Surrogate-model predictions

Sb migration by the interstitial mechanism in GeO2 in P42/mnm (rutile, charge +1) was studied in ML-r2SCAN meta-GGA, where its migration barrier equals 1.01 eV.